Machine-learning estimates, not calculations

{"compound": "Ni(001) on YVO4(100) (zircon structure)", "method": "ML-predicted r2SCAN+rVV10", "remark": "this method failed a lab check: a work of adhesion's change between two substrates", "W_sep [J/m²]": 1.21}
{"compound": "hexagonal Zr₅Si₃(0001) on top of orthorhombic NiGe(101)", "method": "ML-predicted r2SCAN+rVV10", "W_sep [J/m²]": 3.86}
{"compound": "trigonal HfTe₂(0001) on top of tetragonal Nb₅Si₃(110)", "method": "ML-predicted r2SCAN+rVV10", "W_sep [J/m²]": 1.65}
{"compound": "B20 PdGa(111) on top of fluorite CaF₂(111)", "method": "ML-predicted r2SCAN+rVV10", "remark": "this method failed a lab check: work of separation", "W_sep [J/m²]": 0.52}
{"compound": "Ta₂Si(101) (CuAl2 structure) covered by Ce(111)", "method": "ML-predicted r2SCAN+rVV10", "remark": "this method has passed no lab check, and failed one on pairs that react", "W_sep [J/m²]": 3.21}
{"compound": "Pmc21 AlInN2(100) [wurtzite (11-20)] on Pnma CaZrO3(001)", "method": "ML-predicted r2SCAN+rVV10", "W_sep [J/m²]": 2.26}
{"compound": "delafossite PtCoO₂(01-12) on top of cubic AlP(110)", "method": "ML-predicted r2SCAN+rVV10", "remark": "this method failed a lab check: work of separation", "W_sep [J/m²]": 1.47}
{"compound": "cubic HfW₂(100) on top of tetragonal BiOCl(001)", "method": "ML-predicted r2SCAN+rVV10", "remark": "this method failed a lab check: work of separation", "W_sep [J/m²]": 1.06}
{"compound": "P63/mmc Co(0001) on P-3m1 TiS2(0001)", "method": "ML-predicted r2SCAN+rVV10", "remark": "this method failed a lab check: work of separation", "W_sep [J/m²]": 1.69}
{"compound": "YOF(0001) (rhombohedral oxyfluoride structure) covered by AgMg(110)", "method": "ML-predicted r2SCAN+rVV10", "remark": "this method failed a lab check: a work of adhesion's change between two substrates", "W_sep [J/m²]": 0.59}
{"compound": "P63/mmc Tb(0001) on Pm-3m ScPt3(111)", "method": "ML-predicted r2SCAN+rVV10", "W_sep [J/m²]": 3.91}
{"compound": "TaN(10-10) (P-62m) on top of trigonal V₆C₅(0001)", "method": "ML-predicted r2SCAN+rVV10", "W_sep [J/m²]": 4.81}
{"compound": "trigonal PtSe₂(0001) on top of tetragonal MnF₂(110)", "method": "ML-predicted r2SCAN+rVV10", "remark": "this method failed a lab check: work of separation", "W_sep [J/m²]": 0.31}
{"compound": "β-W(100) on top of cubic Ge(100)", "method": "ML-predicted r2SCAN+rVV10", "remark": "this method failed a lab check: work of separation", "W_sep [J/m²]": 3.42}
{"compound": "orthorhombic W₂C(010) on top of tetragonal Nb₅Si₃(110)", "method": "ML-predicted r2SCAN+rVV10", "W_sep [J/m²]": 5.86}
{"compound": "tetragonal ZnSnP₂(100) on top of defect chalcopyrite ZnIn₂Se₄(001)", "method": "ML-predicted r2SCAN+rVV10", "W_sep [J/m²]": 0.77}